Estimated by a model fitted to DFT

orthorhombic Pt2Ge3(001)/cubic Nb(110) by surrogate r2SCAN+rVV10 → ideal work of separation 3.55 J/m^2
hexagonal Ti2AlC(0001)/cubic BaF2(111) by surrogate r2SCAN+rVV10 (remark: this method failed a lab check: work of separation) → ideal work of separation 1.17 J/m^2
Pm-3n W(100) on I4/mcm Co2B(110) by surrogate r2SCAN+rVV10 → ideal work of separation 5.65 J/m^2
cubic NbIr3(111)/hexagonal CoSn(0001) by surrogate r2SCAN+rVV10 → ideal work of separation 5.2 J/m^2
cubic YAg(100)/tetragonal Fe2B(211) by surrogate r2SCAN+rVV10 → ideal work of separation 3.88 J/m^2
hexagonal Ta2AlC(0001)/monoclinic ScTaO4(010) by surrogate r2SCAN+rVV10 (remark: this method failed a lab check: work of separation) → ideal work of separation 1.91 J/m^2
tetragonal Pd4Se(100)/orthorhombic TlI(010) by surrogate r2SCAN+rVV10 (remark: this method failed a lab check: work of separation) → ideal work of separation 1.27 J/m^2
hexagonal Nb5N6(10-10)/tetragonal Hf3Ge2(100) by surrogate r2SCAN+rVV10 → ideal work of separation 4.29 J/m^2
cubic SrCl2(111)/rhombohedral SbI3(01-12) by surrogate r2SCAN+rVV10 → ideal work of separation 0.17 J/m^2
rhombohedral KLaO2(0001)/tetragonal CaHCl(001) by surrogate r2SCAN+rVV10 → ideal work of separation 0.13 J/m^2
cubic Ag(100)/hexagonal ScTe(10-10) by surrogate r2SCAN+rVV10 → ideal work of separation 0.8 J/m^2
Rh(001) on top of Sn-ended CaSnO3(010) by surrogate r2SCAN+rVV10 (remark: this method failed a lab check: a work of adhesion's change between two substrates) → ideal work of separation 2.44 J/m^2